Approximate values: calculated results with some random noise added.

With the approximate HSE06 functional, the energy relative to the main interface site (in place of Ge, in the first atomic layer of Ge) for F as an interstitial at the interface of Ge on Si(111) (1.95×10¹⁴ per cm²) (remark: another sort of site lies lower) works out to -0.3 eV.
The entry for a Ta<sub>4</sub>AlC<sub>3</sub>(0001)/thallium indium diselenide (100) stack (remark: this method failed a lab check: work of separation) records the approximate r2SCAN+rVV10 work of separation as 1.77 J/m².
Here the binding energy (positive if they attract) (between neutral defects) for the Al–Sb complex (Al<sub>Ge</sub>–Sb<sub>Ge</sub>) in diamond-cubic Ge is given by approximate HSE06 as 1.72 eV.
At the approximate r2SCAN+rVV10 level, the unrelaxed work of separation for monolayer arsenene on Cu(100) is about 1.60 J/m².
Going by approximate PBE0, the binding energy (positive if they attract) (N_O(+3) + v_Ga(+1) → N_O–v_Ga(+4)) for N on O's site next to a vacancy of Ga in β-Ga2O3 (C2/m) (remark: N_O–v_Ga can rearrange into a lower defect; v_Ga(+1) can rearrange into a lower defect; the host may rearrange around v_Ga(+1); v_Ga can rearrange into a lower defect) should be 6.7 eV.
Within the approximate HSE06 approximation, the binding energy (positive if they attract) (between neutral defects) for the B–N complex (B<sub>Ga</sub>–N<sub>i</sub>) in α-GaN takes the value 1.15 eV.
The metastable transition level below conduction band (0/-1) for the F–Hf complex (F<sub>O</sub>–Hf<sub>La</sub>) in hexagonal La<sub>2</sub>O<sub>3</sub>, according to approximate HSE06, is 0.2 eV.
The approximate HSE06 number for the transition level above valence band (+1/0) of P on C's site next to interstitial C in 4H-SiC (P63mc) (remark: P_C–C_i(0) is lower with its parts further apart) is 2.25 eV.
The transition level above valence band (0/-1) that approximate r2SCAN assigns to the Ta–Y complex (Ta<sub>Hf</sub>–Y<sub>Hf</sub>) in baddeleyite-type HfO<sub>2</sub> is 4.3 eV.
Note that the approximate r2SCAN+rVV10 with HSE06 band edges hole barrier from the lower sheet into the upper for HfNCl on TeO2 (remark: this method failed a lab check: barrier for holes) is about 0.64 eV.
Density functional theory with approximate HSE06 puts the migration barrier (within the (0 0 1) plane) for La migration by the interstitial mechanism in MoS2 (P63/mmc, bulk 2H, charge +3) (remark: r2SCAN's barrier changed by -0.38 eV from the smaller supercell to the larger, so it may not be converged in the cell's size) at 1.53 eV.
According to approximate r2SCAN, the upper bound on the migration barrier (within the (0 1 0) plane) for migration of the B interstitial in HfO<sub>2</sub> (Pca2<sub>1</sub>, no. 29, polar orthorhombic, 3+ charge state) equals 1.47 eV.
We report the approximate HSE06 transition level below conduction band (0/-2) for the O self-interstitial in monoclinic ZrO<sub>2</sub> as 2.87 eV.
For a system consisting of the B–P complex (B<sub>Si</sub>–P<sub>Si</sub>) in low quartz (SiO<sub>2</sub>), the approximate HSE06 binding energy (positive if they attract) (between neutral defects) is about 6.02 eV.
Checked the approximate r2SCAN segregation energy (from the interior of GaAs) for Sb in place of As at the interface of Al0.5Ga0.5As on GaAs(001) (1.56×10¹⁴ per cm²) and got 0.01 eV.
